Estimates, from a fitted model

# ML-estimated C11 [GPa]
ZrNi2O4 | 286
La3Ga6Rh | 134
Rb3P2Br13 | 16.9
F2 | 6.3
MgFe2TeO6 | 179
Mg0.982Sr0.018O2H2 | 155
Zr0.29Nb0.71 | 178
Fe0.83Ni0.17 | 198
TmSc2B2C | 292
K4SnS4 | 33.6
Fe0.88Ni0.12 | 195
Sn7Mo3 | 174
VMoIr | 437
Sm0.25Tb0.75 | 64
LiRhF4 [I41/a] | 116
HoRh2B2Ge | 284
Zn2Si | 135
cubic AlInAs2 [F-43m, no. 216] | 100
Fe2SiGeC | 335
Lu2Si2Se7 | 81
NbNi2 | 268
K2AgBiCl6 | 40.3